1. ZrTi/amorphous HfSiO4: ML-DFT (r2SCAN) (remark: a learned potential made the glass) work per unit area to separate the interface without relaxation 3.15 J m⁻²
2. Ni3Al on amorphous ZrO2 with 2 O/nm² between them: ML-DFT (r2SCAN) (remark: a learned potential made the glass) work per unit area to separate the interface without relaxation 2.75 J m⁻²
3. PdBa/amorphous Al2O3, with 4.5 O/nm² at the interface: ML-DFT (r2SCAN) (remark: a learned potential made the glass) work per unit area to separate the interface without relaxation 2.24 J m⁻²
4. largely disordered HfSc/amorphous SiO2: ML-DFT (r2SCAN) (remark: a learned potential made the glass) work per unit area to separate the interface without relaxation 4.05 J m⁻²
5. Cd on amorphous HfO2 with 7 O/nm² between them: ML-DFT (r2SCAN) (remark: a learned potential made the glass) work per unit area to separate the interface without relaxation 3.25 J m⁻²
6. Re3Ru/amorphous ZrO2: ML-DFT (r2SCAN) (remark: a learned potential made the glass) work per unit area to separate the interface without relaxation 2.56 J m⁻²
7. crystalline TiC on amorphous HfSiO4: ML-DFT (r2SCAN) (remark: a learned potential made the glass) work per unit area to separate the interface without relaxation 1.02 J m⁻²
8. crystalline Os3Fe/amorphous ZrO2, with 4.5 O/nm² at the interface: ML-DFT (r2SCAN) (remark: a learned potential made the glass) work per unit area to separate the interface without relaxation 2.02 J m⁻²
9. ZrZn on amorphous HfO2: ML-DFT (r2SCAN) (remark: a learned potential made the glass) work per unit area to separate the interface without relaxation 2.75 J m⁻²
10. crystalline Ca3La/amorphous HfO2, with 4.5 O/nm² at the interface: ML-DFT (r2SCAN) (remark: a learned potential made the glass) work per unit area to separate the interface without relaxation 3.31 J m⁻²
11. crystalline MoTa/amorphous Al2O3, with 2 O/nm² at the interface: ML-DFT (r2SCAN) (remark: a learned potential made the glass) work per unit area to separate the interface without relaxation 2.28 J m⁻²
12. YZr/amorphous HfSiO4: ML-DFT (r2SCAN) (remark: a learned potential made the glass) work per unit area to separate the interface without relaxation 2.88 J m⁻²
13. crystalline Ir3VN4/amorphous Al2O3: ML-DFT (r2SCAN) (remark: a learned potential made the glass) work per unit area to separate the interface without relaxation 1.47 J m⁻²
14. crystalline Ru3Ta/amorphous ZrO2, with 2 O/nm² at the interface: ML-DFT (r2SCAN) (remark: a learned potential made the glass) work per unit area to separate the interface without relaxation 2.98 J m⁻²
15. Zn3Ti/amorphous Al2O3: ML-DFT (r2SCAN) (remark: a learned potential made the glass) work per unit area to separate the interface without relaxation 1.23 J m⁻²
16. Co/amorphous HfO2, with 7 O/nm² at the interface: ML-DFT (r2SCAN) (remark: a learned potential made the glass) work per unit area to separate the interface without relaxation 2.60 J m⁻²
17. crystalline Tl/amorphous HfO2, with 2 O/nm² at the interface: ML-DFT (r2SCAN) (remark: a learned potential made the glass) work per unit area to separate the interface without relaxation 1.59 J m⁻²
18. crystalline Ta3Ca on amorphous Al2O3: ML-DFT (r2SCAN) (remark: a learned potential made the glass) work per unit area to separate the interface without relaxation 3.54 J m⁻²
19. Ga3Y/amorphous ZrO2: ML-DFT (r2SCAN) (remark: a learned potential made the glass) work per unit area to separate the interface without relaxation 1.94 J m⁻²
20. Sb3Sc/amorphous HfO2, with 4.5 O/nm² at the interface: ML-DFT (r2SCAN) (remark: a learned potential made the glass) work per unit area to separate the interface without relaxation 3.32 J m⁻²
21. Pb3Ba/amorphous HfSiO4, with 7 O/nm² at the interface: ML-DFT (r2SCAN) (remark: a learned potential made the glass) work per unit area to separate the interface without relaxation 2.02 J m⁻²
22. crystalline NiOs/amorphous ZrO2: ML-DFT (r2SCAN) (remark: a learned potential made the glass) work per unit area to separate the interface without relaxation 1.83 J m⁻²
23. crystalline Ti3Ir/amorphous HfO2: ML-DFT (r2SCAN) (remark: a learned potential made the glass) work per unit area to separate the interface without relaxation 4.31 J m⁻²
24. Mo3Cu on amorphous Al2O3: ML-DFT (r2SCAN) (remark: a learned potential made the glass) work per unit area to separate the interface without relaxation 1.78 J m⁻²
25. LaTa/amorphous SiO2: ML-DFT (r2SCAN) (remark: a learned potential made the glass) work per unit area to separate the interface without relaxation 2.35 J m⁻²
26. Mg3Ba/amorphous HfO2: ML-DFT (r2SCAN) (remark: a learned potential made the glass) work per unit area to separate the interface without relaxation 1.95 J m⁻²
27. crystalline HfLu/amorphous HfO2: ML-DFT (r2SCAN) (remark: a learned potential made the glass) work per unit area to separate the interface without relaxation 4.37 J m⁻²
28. crystalline ReC/amorphous HfO2, with 7 O/nm² at the interface: ML-DFT (r2SCAN) (remark: a learned potential made the glass) work per unit area to separate the interface without relaxation 2.45 J m⁻²
29. VZn on amorphous Al2O3: ML-DFT (r2SCAN) (remark: a learned potential made the glass) work per unit area to separate the interface without relaxation 1.04 J m⁻²
30. PbW on amorphous ZrO2: ML-DFT (r2SCAN) (remark: a learned potential made the glass) work per unit area to separate the interface without relaxation 0.35 J m⁻²
31. Ni3Ca on amorphous HfO2: ML-DFT (r2SCAN) (remark: a learned potential made the glass) work per unit area to separate the interface without relaxation 2.57 J m⁻²
32. crystalline TaTc/amorphous HfSiO4, with 4.5 O/nm² at the interface: ML-DFT (r2SCAN) (remark: a learned potential made the glass) work per unit area to separate the interface without relaxation 1.73 J m⁻²